Formula	Method	Remark	Ec − EF at the interface [eV]
β-Ga2O3(100) contacted by Hf2Si	ML-r2SCAN with HSE06 band edges	this method failed a lab check	0.1